These calculated values have been blurred a little, so none is exact.

In the approximate r²SCAN description of Sb_As or Sb_P at the In₀.₅Al₀.₅As/InP(001) interface (1.43×10¹⁴ per cm²), the change in the band discontinuities ΔE_v and ΔE_c (In₀.₅Al₀.₅As minus InP) is 0.0 eV.
With the approximate HSE06 functional, the change in the band offsets of Si₀.₅Ge₀.₅ relative to Si for the O interstitial at the interface between Si₀.₅Ge₀.₅ and the Si(111) substrate (1.95×10¹⁴ per cm²) (remark: the alloy is an ordered stand-in) works out to about -0.01 eV.
Approximate HSE06 predicts the change in the band discontinuities ΔE_v and ΔE_c (Al₀.₂₅Ga₀.₇₅N minus GaN) for substitutional Sb on the N site at the Al₀.₂₅Ga₀.₇₅N/GaN(0001) interface (2.85×10¹⁴ per cm²) to be -0.15 eV.
The approximate HSE06 change in the band offsets of GaAs relative to Ge for O as an interstitial at the interface of GaAs on Ge(110) (1.46×10¹⁴ per cm²) is 0.1 eV.
Entry for Al_Ga or Al_In at the In₀.₂₅Ga₀.₇₅N/GaN(0001) interface (2.85×10¹⁴ per cm²): approximate r²SCAN change in the band discontinuities ΔE_v and ΔE_c (In₀.₂₅Ga₀.₇₅N minus GaN) = about 0.03 eV.
Q: What is the approximate r²SCAN impurity-induced band-offset change (Ge minus Si) for the Ge/Si(110) heterojunction with O incorporated interstitially at the interface (0.8×10¹⁴ per cm²)? A: 0.0 eV.
The approximate HSE06 prediction for the change in the band discontinuities ΔE_v and ΔE_c (AlAs minus GaAs) of substitutional Sb on the As site at the AlAs/GaAs(001) interface (1.56×10¹⁴ per cm²) is 0.00 eV.
The approximate r²SCAN change in the band discontinuities ΔE_v and ΔE_c (AlN minus GaN) for B_Al or B_Ga at the AlN/GaN(0001) interface (0.71×10¹⁴ per cm²) is about 0.02 eV.
With exchange and correlation described by approximate HSE06, the change in the band offsets of GaAs relative to Ge for the O interstitial at the interface between GaAs and the Ge(110) substrate (1.46×10¹⁴ per cm²) is about 0.0 eV.
When substitutional Bi on the Sb site at the InAs/GaSb(001) interface (1.33×10¹⁴ per cm²) is treated with approximate HSE06, the change in the band discontinuities ΔE_v and ΔE_c (InAs minus GaSb) is about 0.00 eV.
For substitutional Sn on the Ge site at the GaAs/Ge(001) interface (1.55×10¹⁴ per cm²), the approximate HSE06 change in the band offsets of GaAs relative to Ge is about -0.01 eV.
We report the approximate HSE06 change in the band discontinuities ΔE_v and ΔE_c (Al₀.₅Ga₀.₅As minus GaAs) for Fe_Al or Fe_Ga at the Al₀.₅Ga₀.₅As/GaAs(001) interface (1.56×10¹⁴ per cm²) as about 0.01 eV.
Method: approximate r²SCAN; property: change in the band discontinuities ΔE_v and ΔE_c (In₀.₂₅Ga₀.₇₅As minus GaAs); structure: Sb in place of As at the interface of In0.25Ga0.75As on GaAs(001) (0.78×10¹⁴ per cm²); value: -0.01 eV.
